Neural-network predictions for materials that may not exist (not calculations):

Calculations on crystalline AlOs on an a-HfO2 substrate with ML-r²SCAN (remark: a learned potential made the glass; this method failed a lab check) yield an effective work function of 4.06 eV. With an ML model of a dielectric-dependent hybrid + SOC, we obtain for the junction between LaLuO3 and BaSnO3, (001) orientation, at the in-plane lattice constant of AgNbO3 (remark: this method failed a lab check) a hole barrier from the first layer into the second of 1.23 eV. Calculations on La10N7Pt3Ta2 [Cm, No. 8] with ML-r²SCAN (remark: without LO-TO splitting) yield a top optical phonon of 589 cm⁻¹. Calculations on the junction between Hg0.3125Cd0.6875S and In0.5Ga0.5As, (001) orientation, at the in-plane lattice constant of InP with ML-HSE06 + SOC (remark: this method failed a lab check) yield a hole barrier from the first layer into the second of -1.03 eV. Calculations on Ba11O16PtSr4 [I4/mmm, No. 139] with ML-GGA-PBEsol yield an energy of formation of -2.47 eV per atom. Calculations on the junction between Si0.875Ge0.125 and Si0.875Sn0.125, (001) orientation, at the in-plane lattice constant of Si0.71875Ge0.28125 with ML-HSE06 + SOC (remark: this method failed a lab check) yield an electron barrier from the first layer into the second of 0.05 eV. With ML-r²SCAN, we obtain for Mn4In7HgSe8S8 [Pmm2] an energy of formation of -0.76 eV per atom. Calculations on AlGaY [Pnma, No. 62] with ML-r²SCAN yield a bulk modulus of 82 GPa. With ML-r²SCAN+rVV10, we obtain for S5Sm2Th (110) [C2/m, No. 12] (remark: 4f levels left out) an ionization potential of 6.14 eV. Calculations on IrNaO4 [C2/c, No. 15] with ML-r²SCAN yield a shear modulus of 20.1 GPa. Calculations on a neutral missing Mn atom (VMn) in Ge4Mg5Mn6Se15 [Immm, No. 71] (Mn-rich) with ML-r²SCAN yield a defect formation energy of 0.81 eV. With ML-r²SCAN, we obtain for LaNb6Sn5 [P1] a shear modulus of 58 GPa. With ML-r²SCAN+rVV10, we obtain for melt-quenched amorphous Sb34Ga14Se25Te27 (remark: a learned potential made the glass) a density of 5.48 g/cm³. Calculations on Nb3Pb on 3C-SiC(110) with ML-r²SCAN yield an interface energy of 1.66 J/m². Calculations on the PtCu2Cl6 bilayer with ML-r²SCAN+rVV10 (remark: this method failed a lab check) yield a work of separation of 0.245 J/m². With ML-r²SCAN, we obtain for crystalline Ti3ScN4 on an a-ZrO2 substrate (remark: a learned potential made the glass; this method failed a lab check) an effective work function of 3.63 eV.